Ba3YAl4 [P4/mmm] | ML-DFT (r2SCAN) | bulk over shear modulus: 1.5
YFeAg2P2Pt10 [R-3m] | ML-DFT (r2SCAN) | bulk over shear modulus: 3.3
Cs2Nb6VBi18 [R-3] | ML-r2SCAN+U | bulk over shear modulus: 1.8
TaMo3Zn2C2 [Pm] | ML-DFT (r2SCAN) | bulk over shear modulus: 1.9
Y2Ni4ZnGa3 [P-4m2] | ML-DFT (r2SCAN) | bulk over shear modulus: 4.6
MgWNi6 [P4/mmm] | ML-DFT (r2SCAN) | bulk over shear modulus: 1.9
SrMgHfGe2 [P42] | ML-DFT (r2SCAN) | bulk over shear modulus: 1.4
La3MgAg4 [Fm-3m] | ML-DFT (r2SCAN) | bulk over shear modulus: 4.6
Pd6CuGa2 [P42/mnm] | ML-DFT (r2SCAN) | bulk over shear modulus: 3.6
Zn2AsO4 [C2/m] | ML-r2SCAN+U | bulk over shear modulus: 2.5
C14H10N2O [P-1] | ML-DFT (r2SCAN) | bulk over shear modulus: 2.4
V4TeO8 [C2/m] | ML-DFT (r2SCAN) | bulk over shear modulus: 2.1
(O2)MoF6 [P-1] | ML-r2SCAN+rVV10 | bulk over shear modulus: 1.9
MnTa3(PO4)6 [P1] | ML-r2SCAN+U | bulk over shear modulus: 2.0
Y4CuZn2Al [R-3m] | ML-DFT (r2SCAN) | bulk over shear modulus: 1.8
Nb2CrCoPt2Al2 [P-4m2] | ML-DFT (r2SCAN) | bulk over shear modulus: 2.4
La3CoRh2Ga3 [P-62m] | ML-DFT (r2SCAN) | bulk over shear modulus: 2.7
Ca2BN2I [R-3m] | ML-DFT (r2SCAN) | bulk over shear modulus: 2.5
Cu3NbSe2Te2 [Cmm2] | ML-DFT (r2SCAN) | bulk over shear modulus: 1.5
Hf2CaNiIr2Al3 [Amm2] | ML-DFT (r2SCAN) | bulk over shear modulus: 2.9
Ru3Ni [Cmmm] | ML-DFT (r2SCAN) | bulk over shear modulus: 1.9
La2ScFe4Sb3S12 [Pm-3m] | ML-DFT (r2SCAN) | bulk over shear modulus: 2.0
In2GaCuAg2Pd2 [P4mm] | ML-DFT (r2SCAN) | bulk over shear modulus: 5.0
VF5 [P212121] | ML-r2SCAN+rVV10 | bulk over shear modulus: 1.5
Zr5Pd9Si7 [P-6] | ML-DFT (r2SCAN) | bulk over shear modulus: 2.2
TiHgGeP3 [P31m] | ML-DFT (r2SCAN) | bulk over shear modulus: 2.1
C14H24Cl12MnN8Mo6 [Fm-3m] | ML-r2SCAN+rVV10 | bulk over shear modulus: 2.5
Ba3Sr4Ca3La2Pt3 [P4/mmm] | ML-DFT (r2SCAN) | bulk over shear modulus: 1.8
HInAl4Se8 [C2] | ML-DFT (r2SCAN) | bulk over shear modulus: 1.6
V5Sb4As3Pb5 [Pnma] | ML-DFT (r2SCAN) | bulk over shear modulus: 1.6
NaMgPd3Pt3AlSi3 [Cm] | ML-DFT (r2SCAN) | bulk over shear modulus: 2.8
MgGaBO4 [Imma] | ML-DFT (r2SCAN) | bulk over shear modulus: 1.8